Estimated by a model fitted to DFT

According to ML-predicted HSE06 hybrid DFT, the Ga-Li pair (Ga_N–Li_Ga) in α-gallium mononitride has an E_bind (energy cost of separating the pair) for (Ga_N-Li_Ga)⁻² formed from Ga_N⁰ + Li_Ga⁻² of 1.09 eV.
At the surrogate HSE06 hybrid DFT level, the Ta-Zn pair (Ta_Ga–Zn_Ga) in 3C-gallium monophosphide shows an E_bind (energy cost of separating the pair) for (Ta_Ga-Zn_Ga)⁺¹ formed from Ta_Ga⁺² + Zn_Ga⁻¹ of 0.69 eV.
According to surrogate HSE06 hybrid DFT, Ag on B's site next to Y on B's site in cubic BAs (F-43m) has an E_bind (energy cost of separating the pair) for (Ag_B-Y_B)⁰ formed from Ag_B⁰ + Y_B⁰ of 0.55 eV.
At the ML-predicted HSE06 hybrid DFT level, the Be-S pair (Be_Ga–S_O) in indium gallium zinc oxide (P2/m, #10) (alloy in an ordered configuration) shows an E_bind (energy cost of separating the pair) for (Be_Ga-S_O)⁺⁴ formed from Be_Ga⁰ + S_O⁺⁴ of 2.38 eV.
At the ML-HSE06 hybrid DFT level, P on S's site next to Re on Zn's site in zinc-blende ZnS (F-43m) shows an E_bind (energy cost of separating the pair) for (P_S-Re_Zn)⁺² formed from P_S⁰ + Re_Zn⁺² of 0.94 eV.
At the surrogate HSE06 hybrid DFT level, Na on Ti's site next to interstitial C in rutile TiO2 (P42/mnm) shows an E_bind (energy cost of separating the pair) for neutral pair from neutral constituents of 6.1 eV.
According to ML-estimated HSE06 hybrid DFT, the C-Li pair (C_Al–Li_Al) in α-aluminum(III) oxide has an E_bind (energy cost of separating the pair) for (C_Al-Li_Al)⁻² formed from C_Al⁰ + Li_Al⁻² of 0.59 eV.
According to ML-HSE06 hybrid DFT, B on Ge's site next to Ti on Ge's site in diamond-cubic Ge (Fd-3m) has an E_bind (energy cost of separating the pair) for EF at the VBM of 0.1 eV.